Estimates, from a fitted model

Columns: ML-estimated bandgap [eV]; ML-estimated formation enthalpy [eV/atom]; ML-estimated Debye temperature Θ_D [K]
Cs2I6Se 1.30, -0.77, 100
SnICl 3.06, -0.81, 140
Ba2SrTeS6 2.24, -1.52, 230
InAlS2.9Te0.1 2.73, -1.04, 260
CaC0.7Ti0.3N2 2.97, -1.09, 440
Pr2PtO5 1.81, -2.62, 340
Mn0.55Zn0.45SiN2 3.75, -1.02, 700
In0.9Ga0.1N 1.12, -0.14, 400
Cd0.96Hg0.04Cl2 5.78, -1.32, 180
Sr2CdSO6 4.84, -2.42, 360
Lu0.3Fe1.7O3 1.94, -2.05, 530
CdH12C2Br4N6 4.06, -0.32, 200
CdInPO5 4.21, -2.16, 390
NaAl3S5 4.03, -1.40, 330
CsCd0.7Ca0.3Cl3 5.35, -2.08, 210
CoTa1.87Nb0.13O6 3.11, -2.70, 470
Cd0.99Ag0.01Te (F-43m) 1.50, -0.50, 160
KTa3(SiO6)2 4.33, -3.04, 450
Ga4HgAs4S 1.12, -0.40, 280
Pr0.1Ca0.9MnO3 1.46, -2.62, 620
Mn0.97Cd0.03Br2 4.92, -1.24, 170
ZnS0.05Te0.95 2.21, -0.62, 230
K2Ge4CuSO9 2.80, -1.80, 330
Al0.9In0.1N 4.96, -1.47, 820
Sb1.97Ag0.03Te3 (Pnma) 0.35, -0.11, 160
Cs1.5Rb0.5KTbCl6 6.38, -2.46, 160
Pb0.8Bi0.2Se 0.09, -0.44, 170
Li0.4Ni1.6ZrTeO6 3.21, -2.02, 430
SrFeS3 0.80, -1.25, 280
HAlC4O8 4.56, -1.60, 400
Cu2Al0.02Ge0.98Se3 0.99, -0.30, 250
AsPtSe6Ta 0.80, -0.49, 190